{"compound": "Tm2Pd2In", "space_group": "Immm", "method": "ML-r2SCAN", "Debye sound velocity vD [km s⁻¹]": 2.04}
{"compound": "Sc4V6ZnFe", "space_group": "R-3m, no. 166", "method": "ML-r2SCAN", "Debye sound velocity vD [km s⁻¹]": 2.99}
{"compound": "Gd2V5Cu10MoOs2", "space_group": "P-4m2, no. 115", "method": "ML-r2SCAN", "Debye sound velocity vD [km s⁻¹]": 2.75}
{"compound": "NbWIr6", "space_group": "P-6m2, no. 187", "method": "ML-r2SCAN+rVV10", "Debye sound velocity vD [km s⁻¹]": 3.55}
{"compound": "SrZr4(AsO4)6", "space_group": "R-3, no. 148", "method": "ML-r2SCAN", "Debye sound velocity vD [km s⁻¹]": 3.32}
{"compound": "Sr3Bi2CuN9", "space_group": "P-3m1, no. 164", "method": "ML-r2SCAN", "Debye sound velocity vD [km s⁻¹]": 2.73}
{"compound": "TaPd4Ag", "space_group": "Pmmm, no. 47", "method": "ML-r2SCAN", "Debye sound velocity vD [km s⁻¹]": 2.58}
{"compound": "Y2CuPt3Ga4", "space_group": "R3m", "method": "ML-r2SCAN", "Debye sound velocity vD [km s⁻¹]": 1.80}
{"compound": "MgCu4Ag", "space_group": "F-43m, no. 216", "method": "ML-r2SCAN", "Debye sound velocity vD [km s⁻¹]": 2.70}
{"compound": "SrTl2GeS4", "space_group": "I222, no. 23", "method": "ML-r2SCAN+rVV10", "Debye sound velocity vD [km s⁻¹]": 1.52}
{"compound": "Nb3GeS8", "space_group": "R-3m", "method": "ML-r2SCAN+rVV10", "Debye sound velocity vD [km s⁻¹]": 2.71}
{"compound": "Ba3Sr3Ir4O14", "space_group": "I41/amd, no. 141", "method": "ML-r2SCAN", "Debye sound velocity vD [km s⁻¹]": 3.14}
{"compound": "Mg2AgSn8", "space_group": "P4/mmm, no. 123", "method": "ML-r2SCAN", "Debye sound velocity vD [km s⁻¹]": 1.133}
{"compound": "MgPdPt2B", "space_group": "P-43m, no. 215", "method": "ML-r2SCAN", "Debye sound velocity vD [km s⁻¹]": 1.75}
{"compound": "BaGa2Sb2", "space_group": "Pnma, no. 62", "method": "ML-r2SCAN+rVV10", "Debye sound velocity vD [km s⁻¹]": 2.45}
{"compound": "Be2Zn3Ga2Ag", "space_group": "C2/m", "method": "ML-r2SCAN", "Debye sound velocity vD [km s⁻¹]": 2.46}
{"compound": "CaZn5", "space_group": "P6/mmm, no. 191", "method": "ML-r2SCAN", "Debye sound velocity vD [km s⁻¹]": 3.05}
{"compound": "NbIr7Os6Rh6W2", "space_group": "Cmm2, no. 35", "method": "ML-r2SCAN", "Debye sound velocity vD [km s⁻¹]": 3.71}
{"compound": "SrAuZn2Ge", "space_group": "I4mm", "method": "ML-r2SCAN", "Debye sound velocity vD [km s⁻¹]": 2.34}
{"compound": "C16H14FeN6P4", "space_group": "P-1, no. 2", "method": "ML-r2SCAN+rVV10", "Debye sound velocity vD [km s⁻¹]": 2.28}
{"compound": "Sc4PtPd2Ag", "space_group": "R-3m", "method": "ML-r2SCAN", "Debye sound velocity vD [km s⁻¹]": 2.51}
{"compound": "LiNb6O15", "space_group": "Pmc21, no. 26", "method": "ML-r2SCAN", "Debye sound velocity vD [km s⁻¹]": 3.95}
{"compound": "Ba8In2Ge", "space_group": "C2/m, no. 12", "method": "ML-r2SCAN", "Debye sound velocity vD [km s⁻¹]": 1.55}
{"compound": "MgZnTeS", "space_group": "Pnn2, no. 34", "method": "ML-r2SCAN+rVV10", "Debye sound velocity vD [km s⁻¹]": 2.58}
{"compound": "FeWO3", "space_group": "C2/c", "method": "ML-r2SCAN+U", "Debye sound velocity vD [km s⁻¹]": 2.93}
{"compound": "PdNb4S8", "space_group": "P63/mmc, no. 194", "method": "ML-r2SCAN", "Debye sound velocity vD [km s⁻¹]": 3.17}
{"compound": "HfTiIr6", "space_group": "Fm-3m, no. 225", "method": "ML-r2SCAN", "Debye sound velocity vD [km s⁻¹]": 3.42}
{"compound": "Y3Pd4Co2", "space_group": "C2/m, no. 12", "method": "ML-r2SCAN", "Debye sound velocity vD [km s⁻¹]": 2.28}
{"compound": "Sr2Cu2Si", "space_group": "Immm, no. 71", "method": "ML-r2SCAN", "Debye sound velocity vD [km s⁻¹]": 2.56}
{"compound": "Ba3Sr3Sb4As2", "space_group": "P-62m", "method": "ML-r2SCAN+rVV10", "Debye sound velocity vD [km s⁻¹]": 2.23}
{"compound": "TaVSc", "space_group": "Pnma", "method": "ML-r2SCAN", "Debye sound velocity vD [km s⁻¹]": 2.70}
{"compound": "Tl2PdBr4", "space_group": "P4/mmm, no. 123", "method": "ML-r2SCAN+rVV10", "Debye sound velocity vD [km s⁻¹]": 1.29}